The following values are all machine-learning estimates of the named functional's results, rather than calculations or measurements. Some random noise has been added.

When the interface between TiN(001) and TaN-ended Ta<sub>2</sub>N(-12-11) containing 5.9 atoms/nm² of hydrogen (remark: not checked against measurements) is treated with ML-r²SCAN, the relaxed separation work is 1.7 J m-2.
ML-HSE06 | the antimony-on-Te substitution in the first coordination shell of the tantalum adatom in ML MoTe<sub>2</sub> | binding energy (neutral pair relative to its separate neutral parts, positive if bound) | about 0.2 eV
At the ML-r²SCAN level, the interface segregation energy for the Zn (hcp)/Si(100) heterointerface hosting an interstitial iron atom (remark: an idealized interface) is about -1.2 eV.
ML-r²SCAN+rVV10 puts the interfacial work of separation (both surfaces relaxed, impurity retained by the one that binds it more strongly) for a film of Cd(0001) on HfC(001) with chlorine at a dose of 3.7e14 cm^-2 at the interface (remark: this method has passed no lab check, and failed one on pairs that react) at about 1.2 J m-2.
Result for Rh(111) deposited over 1/2 ML of boron on WO<sub>3</sub>(010) (remark: not checked against measurements), ML-r²SCAN level, relaxed film-substrate work of separation: 1.2 J m-2.
At the ML-r²SCAN level, the separation energy per unit area (after relaxation, impurity kept on the side that minimizes the energy) for Pt(001) on C54-structured TiSi<sub>2</sub>(001) with 3.4 atoms of nitrogen per square nanometre trapped beneath the film (remark: not checked against measurements) is about 3.71 J m-2.
Checked the ML-HSE06 binding energy (positive if they attract) (between neutral defects) for a single vacancy neighboring a Cu substitutional (V_{Ge}–Cu_{Ge}) in α-germanium and got 0.96 eV.
In ML-r²SCAN, the relaxed adhesion energy (work per area to split the interface, minimized over which surface keeps the impurity) associated with V(110) on Zr-ended Zr<sub>2</sub>SnC(0001) with an amount of hydrogen equivalent to 0.62 ML trapped beneath the film (remark: not checked against measurements) is 2.6 J m-2.
ML-r²SCAN predicts the segregation energy (minimum dopant energy over interface sites minus its energy within the semiconductor) for the Mn_i defect where Pt<sub>2</sub>Ga<sub>3</sub> meets Si(111) (remark: an idealized interface) to be about -1.5 eV.
For Bi on Te's site next to interstitial Ag in zinc-blende CdTe (F-43m), we find the ML-HSE06 E_bind for neutral pair from neutral constituents (positive = bound) to be 1.47 eV.
The ML-HSE06 data give the incremental binding energy (separate cluster and interstitial minus the combined complex, all neutral) for a vacancy with two B on neighbouring lattice sites in diamond cubic Si (Fd-3m) after capturing an extra vanadium atom between lattice sites as 3.6 eV.
For chromium at an interstitial site at the junction of Mo<sub>3</sub>Ge and Ge(110) (remark: an idealized interface), we find the ML-r²SCAN segregation energy (best interface site versus semiconductor bulk, negative values favour pile-up) to be about -2.6 eV.
With exchange and correlation described by ML-HSE06, the trapping energy (energy released when the neutral cluster binds one more neutral interstitial) for a single titanium interstitial attached to the vacancy-centred Mg2V cluster in germanium is 1.9 eV.
The work of separation for the Pd(001)/PtCoO<sub>2</sub>(01-12) stack with 5.8e14 atoms/cm² of chlorine between the layers (remark: this method has passed no lab check, and failed one on pairs that react), according to ML-r²SCAN+rVV10, is 0.8 J m-2.
